Within ML-HSE06 hybrid DFT, W3B6C8 in P63 is found to have a predicted band gap of 0.09 eV.
Within ML-DD-RSH-CAM with spin-orbit coupling, tetragonal FrReO4 in I41/a is found to have a predicted band gap of 8.34 eV.
RbTeI4 in Cccm was studied in ML-HSE06 hybrid DFT, where its predicted band gap equals 0.05 eV.
Within ML-HSE06 hybrid DFT, orthorhombic ordered Zr0.5Ti1.5CuO5 in Cmcm is found to have a predicted band gap of 3.19 eV.
Within ML-HSE06 hybrid DFT, triclinic Ba4Zn2WTeS12 in P-1 is found to have a predicted band gap of 1.71 eV.
tetragonal CoScO2 in P-4m2 was studied in ML-HSE06 hybrid DFT, where its predicted band gap equals 1.50 eV.
monoclinic SnZr2Te2 in C2/m was studied in ML-HSE06 hybrid DFT, where its predicted band gap equals 0.00 eV.
Within ML-HSE06 hybrid DFT, orthorhombic RbNaAuBi in Pbcm is found to have a predicted band gap of 1.03 eV.
monoclinic Cu2As2H2ICl in Pm was studied in ML-HSE06+D3, where its predicted band gap equals 1.68 eV.
TlCrBaSe3 in P21/m was studied in ML-HSE06 hybrid DFT, where its predicted band gap equals 1.02 eV.
orthorhombic CaMgSiSe4 in Pnma was studied in ML-evGW0, where its predicted band gap equals 4.25 eV.
Within ML-HSE06 hybrid DFT, monoclinic C2HO2F3 in C2/c is found to have a predicted band gap of 8.35 eV.